Source of all values: a machine-learned model estimating the named method's output, not calculations or measurements. Some random noise has been added.

Result for a single Hf interstitial paired with one Pd atom in an interstitial position at nearest-neighbour distance in Si, ML-HSE06 level, association energy (energy released on pairing, with all species neutral): 1.4 eV.
For the Mo_i defect adjacent to C on a host lattice site in Ge, we find the ML-HSE06 neutral-pair binding energy (positive when the pair is more stable than its separate neutral parts) to be 1.67 eV.
ML-HSE06 | Cd substituting for Si with La substituting for Ge as its nearest neighbour in SiGe, ordered as zinc blende (the real alloy is random) | pair stabilization energy (energy saved by combining two neutral defects into a neutral complex) | 1.5 eV
Turning to Ge (Fd-3m) containing the Ru interstitial attached to a dopant-vacancy complex of composition PV (remark: all defects neutral), the ML-HSE06 binding energy of the added interstitial amounts to about 3.90 eV.
For vanadium at an interstitial site bound to a vacant site bordered by four Ge in substitutional positions in Si (Fd-3m), the trapping energy (energy released when the neutral cluster binds one more neutral interstitial) at the ML-HSE06 level of theory is 2.9 eV.
The ML-HSE06 result for the defect binding energy (pair and separate parts all uncharged, positive means bound) of substitutional Cr as a nearest neighbour of substitutional Cl in Si (Fd-3m) is about 2.1 eV.
Checked the ML-HSE06 pair binding strength (energy by which the neutral pair lies below its separate neutral constituents) for F on a host lattice site and Ta occupying one Ge site side by side in Ge (Fd-3m) and got 2.31 eV.
According to ML-HSE06, the capture energy (drop in energy on adding one neutral interstitial to the neutral cluster) for interstitial Hf held at a single Te3V defect in germanium equals about 1.4 eV.
The ML-HSE06 result for the defect-defect binding energy of a pair of adjacent defects in Ge comprising a single Cl interstitial and the O-on-Ge substitution (remark: all defects neutral) is 2.28 eV.
At the ML-HSE06 level, the defect-pair binding energy (all species neutral, positive for attraction) for one S atom in place of a host Ge atom in the first coordination shell of Mn at a site normally held by Si in SiGe, ordered as zinc blende (the real alloy is random) is 2.2 eV.
With the ML-HSE06 functional, the pair binding energy (neutral charge states, negative if unbound) for Bi substituting for Si next to interstitial H in SiGe, ordered as zinc blende (the real alloy is random) works out to -0.1 eV.
Property: interstitial trapping energy; system: the defect in Si (Fd-3m) made by adding an extra Ni atom between lattice sites to a vacancy decorated with one Be on adjacent substitutional sites (remark: all defects neutral); ML-HSE06 value: about 2.8 eV.
For the Pt interstitial adjacent to Bi on the Ge sublattice in SiGe, ordered as zinc blende (the real alloy is random) (remark: all defects neutral), we find the ML-HSE06 defect-defect binding energy to be 0.3 eV.
Using ML-HSE06, we find that the neutral-interstitial binding energy for an extra Ni atom between lattice sites held at the vacancy-dopant cluster Sb4V in Ge is 2.0 eV.
For a defect pair in Si with a substitutional Bi atom next to substitutional Mo on the Si site (remark: all defects neutral), the ML-HSE06 defect-defect binding energy is about 1.76 eV.
This section concerns a pair of adjacent defects in SiGe, ordered as zinc blende (the real alloy is random) comprising Mg occupying one Ge site and interstitial S (remark: all defects neutral), whose defect-pair binding energy in ML-HSE06 is 1.6 eV.
What does ML-HSE06 give for the neutral-pair binding energy of Ni at an interstitial site with one Mo atom in place of a host Ge atom as its nearest neighbour in Ge? 1.6 eV.
